These calculated values have been blurred a little, so none is exact.

Using approximate r2SCAN+rVV10, we find that the ideal work of separation for tetragonal GeO2 (100) deposited on hexagonal CdSe (10-10) is about 0.07 J m-2.
Result for Cmcm CaAg(010) on Cmcm HfGe2(001), approximate r2SCAN+rVV10 level, ideal work of separation: 2.04 J m-2.
Our approximate r2SCAN+rVV10 estimate of the ideal work of separation for P42/mnm SnO2(101) on Pnma TlAgTe(101) is about 0.8 J m-2.
This section concerns hexagonal La (0001) deposited on β-Mo2N (101), whose ideal work of separation in approximate r2SCAN+rVV10 is about 3.77 J m-2.
The table lists the approximate r2SCAN+rVV10 ideal work of separation for tetragonal PdSe (001) deposited on tetragonal Cu2ZnGeSe4 (001) as 1.1 J m-2.
If approximate r2SCAN+rVV10 is used for cubic FeNi3 (110) deposited on α-B6O (01-12) (remark: this method failed a lab check: work of separation), the resulting ideal work of separation is about 3.7 J m-2.
The approximate r2SCAN+rVV10 value of the ideal work of separation for orthorhombic Ba3P4 (010) deposited on trigonal MgCl2 (0001) is about 0.34 J m-2.
Based on approximate r2SCAN+rVV10, the ideal work of separation for cubic ZrO2 (111) deposited on tetragonal CdAs2 (100) is estimated at about 0.54 J m-2.
Entry for the ThH2-structured Pt2Si (100)/Pb (111) interface: approximate r2SCAN+rVV10 ideal work of separation = 1.48 J m-2.
For cubic Lu2O3 (110) deposited on cubic GaSb (110), we find the approximate r2SCAN+rVV10 ideal work of separation to be 0.3 J m-2.
This section concerns rock-salt NdS (100) deposited on tetragonal AgGaS2 (101) (remark: this method failed a lab check: work of separation), whose ideal work of separation in approximate r2SCAN+rVV10 is about 1.47 J m-2.
Modelling the Al-terminated 211 MAX-structured V2AlC (0001)/Ca (111) interface with approximate r2SCAN+rVV10, one finds that the ideal work of separation is 1.79 J m-2.
The ideal work of separation that approximate r2SCAN+rVV10 assigns to I-42d CdSnP2(100) on I41/amd BaCu2O2(001) is about 1.03 J m-2.
